Estimates, from a fitted model

For comparison, K0.64Rb0.36B5.67 has an ML-estimated thermal conductivity of 35 W/(m K).
For comparison, RbEuTe2 has an ML-estimated thermal conductivity of 1.6 W/(m K).
For comparison, OFe4P2 has an ML-estimated thermal conductivity of 6.0 W/(m K).
For comparison, Co3NiAs8 has an ML-estimated thermal conductivity of 12 W/(m K).